Surrogate-model predictions for known or invented materials (not simulated directly).

Within ML-r2SCAN, cubic scandium vanadium platinum antimonide ScVPtSb (space group F-43m) is found to have a resistivity times mean free path of 64.0 ×10⁻¹⁶ Ω m². Within ML-r2SCAN, Ce15Sc2Ni6Bi3Sb (space group P4mm) is found to have a density of 7.77 g/cm³. monoclinic strontium platinum fluoride SrPtF5 (space group C2/c) was studied in ML-r2SCAN+U shifted to the HSE06 gap, where its refractive index at 589 nm equals 1.89. Si8H20GaN3 (space group P-1) was studied in ML-r2SCAN, where its r2SCAN gap without the coupling equals 4.06 eV. Within ML-r2SCAN+rVV10 shifted to the HSE06 gap, monoclinic cesium silver yttrium bromide CsAgYBr5 (space group C2/c) is found to have a birefringence at 589 nm of 0.039. LaZnGa4 (space group R-3m) was studied in ML-r2SCAN, where its interband ε2 (0.75 eV) equals 83. trigonal barium silver sulfide Ba6AgS5 (space group P-3m1) was studied in ML-r2SCAN, where its vibrational free energy (100 K) equals 13.3 meV/atom. Within ML-r2SCAN, orthorhombic La2CoSbO7 (space group Imma) is found to have a widest phonon gap of 4 cm-1. Within ML-r2SCAN, orthorhombic Ba3Ac2 intermetallic (space group Cmcm) is found to have a states at the Fermi level of 1.06 per eV per atom. Within ML-r2SCAN+rVV10 shifted to the HSE06 gap, K3NpBi3S8 (space group R-3m) is found to have an estimated onset above band gap of 0.525 eV. La2CuCa3 (space group P-6m2) was studied in ML-r2SCAN, where its highest plasma frequency equals 2.11 eV. Within ML-r2SCAN, SnV2O7 (space group P21/c) is found to have a r2SCAN gap without the coupling of 3.14 eV.